SrC<sub>2</sub>O<sub>2</sub>N<sub>2</sub> (P-1, No. 2); ML-r2SCAN; Poisson's ratio σ: 0.312
Co<sub>2</sub>Nd<sub>2</sub>O<sub>7</sub> (P2<sub>1</sub>/c, No. 14); ML-r2SCAN+U; Poisson's ratio σ: 0.284
Mn<sub>3</sub>RhGe<sub>4</sub> (P2/m, No. 10); ML-r2SCAN; Poisson's ratio σ: 0.243
SrPd<sub>3</sub>Al<sub>8</sub> (P3m1, No. 156); ML-r2SCAN; Poisson's ratio σ: 0.271